Machine-learning estimates, not calculations

With surrogate HSE06, we obtain for B on Sn's site next to a vacancy of Sn in rutile SnO2 (P42/mnm) (remark: shallow levels aren't counted) a transition level above valence band (-1/-2) of 2.21 eV.
Calculations on Li on Al's site next to Mn on Al's site in α-Al2O3 with surrogate HSE06 yield a reaction energy gain for Li_Al(-2) + Mn_Al(+1) → Li_Al–Mn_Al(-1) of 1.3 eV.
Calculations on the V_In defect paired with the Hf_In substitutional defect at nearest-neighbour distance in bixbyite In2O3 with surrogate HSE06 yield an association energy for Hf_In(+1) + v_In(0) → Hf_In–v_In(+1) of 0.49 eV.
With estimated HSE06, we obtain for the complex formed by a F interstitial and a vanadium interstitial in 4H-silicon carbide an E_bind for Fermi level at the valence band maximum (positive means attraction) of 0.22 eV.
Calculations on a nearest-neighbor pair of Y substituting for Ga and Mo replacing a Ga atom in wurtzite GaN (P63mc) with estimated HSE06 yield an energy released by the reaction Mo_Ga(+2) + Y_Ga(0) → Mo_Ga–Y_Ga(+2) of 0.15 eV.
With ML-HSE06, we obtain for Fe on the Be sublattice immediately neighbouring a single O vacancy in wurtzite BeO (P63mc) a binding energy of the 0 complex of 2.06 eV.
Calculations on the S monovacancy with substitutional Cd on the W site as its nearest neighbour in 2H-WS2 (P63/mmc) with ML-HSE06 yield a neutral-state association energy of 1.49 eV.
Calculations on the first-neighbour pair formed by the La vacancy and substitutional S on the O site in rhombohedral LaAlO3 with ML-predicted HSE06 yield a binding energy (Fermi level at the valence band's top) of 4.47 eV.